# Learned estimates of DFT results

CoMg₃O₅ (space group P1̄) by ML-HSE => predicted energy gap 2.69 eV
C₁₅H₁₆O₂S (space group P1̄) by ML-HSE => predicted energy gap 4.07 eV
CaTi₂VS₆O₂₄ (space group R3) by ML-HSEsol => predicted energy gap 1.92 eV
AuBa₄N₂Sb (space group R3̄m) by ML-HSE => predicted energy gap 0.68 eV
Sr8Zn3Cu7Ge14O46 (space group Fmm2) by ML-HSE => predicted energy gap 3.57 eV
NpLi₂N₂ (space group P3̄m1) by ML-HSE => predicted energy gap 2.15 eV
CaHgF₄ (space group P2₁/c) by ML-HSE => predicted energy gap 4.48 eV
GeSi₂N₄ (space group R3̄) by ML-HSE => predicted energy gap 5.30 eV
V₃Al₃Zr₄N₂ (space group P4mm) by ML-HSE => predicted energy gap 0.00 eV
CoBa₂O₄ (space group Pnma) by ML-HSE => predicted energy gap 3.14 eV
ScPd₂DyTe₂Se₂ (space group P3m1) by ML-HSE (remark: 4f levels left out) => predicted energy gap 0.00 eV
Ni₃ScB₂ (space group P6/mmm) by ML-HSE => predicted energy gap 0.00 eV
Fr3Te3As2O9F13 (space group P21) by ML-HSE => predicted energy gap 4.94 eV
Rb2CrI4 (space group I4/mmm) by ML-HSE => predicted energy gap 0.00 eV
BiHF₄ (space group Fmm2) by ML-HSE => predicted energy gap 6.20 eV
Si8N9O3 (space group R3) by ML-HSE => predicted energy gap 3.28 eV
Ca2SmVO6 (space group Pnma) by ML-HSE (remark: 4f levels left out) => predicted energy gap 3.70 eV
Cr₃Ge₂O₇Cl₃ (space group R3m) by ML-HSE => predicted energy gap 4.04 eV
PbCa₂Li₃F₉ (space group P3̄m1) by ML-HSE => predicted energy gap 6.64 eV
AlLu₃O₆ (space group Ia3̄) by ML-HSE => predicted energy gap 4.35 eV
Bi₂MnBe (space group I4̄2d) by ML-HSE06+D3 => predicted energy gap 0.08 eV
Nb₃KO₈ (space group Pmmn) by ML-HSE => predicted energy gap 4.18 eV
Co₄Y₃NdO₁₂ (space group P2) by ML-HSE (remark: 4f levels left out) => predicted energy gap 2.82 eV
Al₂CuAgS₄ (space group I4̄) by ML-HSEsol => predicted energy gap 3.03 eV
BaAg3Te3 (space group Immm) by ML-HSE => predicted energy gap 0.00 eV
InTi₃O (space group Imma) by ML-HSE => predicted energy gap 0.00 eV
Th2Ru3 (space group Cmce) by ML-HSE => predicted energy gap 0.00 eV
GaIn₂RuBa (space group P4/mmm) by ML-HSE => predicted energy gap 0.00 eV
Na2Zn2CeS5 (space group Cmcm) by ML-DD-r²SCANH with spin-orbit coupling => predicted energy gap 2.28 eV
Mg₂LiSbP (space group Cmcm) by ML-HSE => predicted energy gap 0.00 eV
NiKO2Cl (space group R3m) by ML-HSE => predicted energy gap 2.79 eV
Cu₂SbAs (space group P2₁/m) by ML-HSE => predicted energy gap 0.00 eV